Q: What does ML-DD-RSH-CAM give for C on the O site in monoclinic Al$_2$Ca$_4$Si$_2$O$_{11}$ (C2, No. 5) (remark: further charges may be stable)?
A: The transition level above valence band (+1/0) is 3.65 eV.

Task: estimate the ML-r2SCAN result for Sr$_3$Ta on a-ZrO$_2$ (remark: a learned potential made the glass; this method failed a lab check).
Answer: effective work function 3.54 eV

Q: What does ML-r2SCAN+rVV10 with HSE06 band edges give for Pt(111) on rock salt-type KBr(001)?
A: The electron barrier is 3.06 eV.

Q: What does ML-r2SCAN+rVV10 give for Ag(001) on Y-terminated aluminium diboride-type YB$_2$(0001) (remark: this method failed a lab check)?
A: The work of separation is 2.55 J/m².

Task: estimate the ML-r2SCAN+rVV10 result for a-In$_{0.69}$Sn$_{0.18}$Mg$_{0.13}$O$_x$ (remark: a learned potential made the glass).
Answer: density 6.50 g/cm³

Task: estimate the ML-r2SCAN result for a (132) slab of orthorhombic Sc$_3$Mg$_2$Rh intermetallic (Cmmm, No. 65).
Answer: work function 3.62 eV

Task: estimate the ML-r2SCAN result for rhombohedral TbCo₂H₃ (R3m, #160).
Answer: resistivity at 300 K 41.4 μΩ cm

Q: What does ML-r2SCAN+rVV10 give for a-Ge–Si–Se–S (19 at.% Ge, 17 at.% Si, 31 at.% Se and 33 at.% S) (remark: a learned potential made the glass)?
A: The formation energy is -0.38 eV/atom.

Q: What does ML-r2SCAN and r2SCAN+rVV10 give for RaYTe2F (Cm)?
A: The static permittivity is 14.0.

Task: estimate the ML-r2SCAN+rVV10 result for monoclinic InSiSn$_2$Se$_5$ (P2$_1$/c, No. 14) (at 300 kelvin).
Answer: isotopically pure lattice thermal conductivity 0.56 W/(m K)

Q: What does ML-r2SCAN with HSE06's shift give for a-In–Ge–Se (6 at.% In, 3 at.% Ge and 91 at.% Se) (remark: a learned potential made the glass; this method failed a lab check)?
A: The predicted Tauc gap is 1.39 eV.

Task: estimate the ML-r2SCAN result for monoclinic barium calcium indium nitride Ba$_2$CaInN$_3$ (P2$_1$, No. 4) (remark: without LO-TO splitting).
Answer: top optical phonon 549 cm⁻¹

Task: estimate the ML-r2SCAN result for tetragonal Mg$_3$Ga$_{15}$Pd$_2$Pt intermetallic (P$\bar{4}$m2, No. 115).
Answer: plasma frequency 4.93 eV

Q: What does an ML model of a learned potential give for amorphous Ge25Ga20S55?
A: The density is 3.42 g/cm³.

Q: What does ML-r2SCAN+rVV10 give for cubic V$_3$Sb(110) covered by cubic TlBr(110) (remark: this method failed a lab check)?
A: The work of separation is 2.20 J/m².

Task: estimate the ML-r2SCAN+rVV10 result for Pmmn Cu3Sn(001) on F-43m ZnSe(110) (remark: this method failed a lab check).
Answer: work of separation 0.63 J/m²

Task: estimate the ML-r2SCAN result for largely disordered TiZn on a-HfO$_2$, with 7 O/nm² at the interface (remark: a learned potential made the glass; this method failed a lab check).
Answer: effective work function 3.91 eV

Task: estimate the ML-r2SCAN+rVV10 result for BL AcHCl (remark: this method failed a lab check).
Answer: work of separation 0.276 J/m²

Q: What does ML-r2SCAN give for K2Ta4O11 (C2/c)?
A: The bulk modulus is 156 GPa.

Q: What does ML-r2SCAN give for the (011) surface of K3BrO4 (Pnma)?
A: The ionization potential is 4.29 eV.

Q: What does ML-r2SCAN+rVV10 give for a-Ba$_{0.57}$In$_{0.43}$O$_x$ (remark: a learned potential made the glass)?
A: The formation energy is -2.39 eV/atom.

Task: estimate the ML-PBEsol result for monoclinic ordered NiGe$_{0.75}$Si$_{0.25}$ (P2$_1$/m, No. 11).
Answer: resistivity at 300 K 10.7 μΩ cm

Q: What does ML-r2SCAN+rVV10 give for tetragonal NbPd$_3$(101) covered by cubic TaC(100) (remark: this method failed a lab check)?
A: The work of separation is 3.42 J/m².

Task: estimate the ML-r2SCAN with HSE06 band edges result for S on the Ni site in orthorhombic cesium nickel sulfide Cs$_2$Ni$_3$S$_4$ (Fmmm, No. 69) (remark: further charges may be stable).
Answer: transition level above valence band (0/-1) 1.66 eV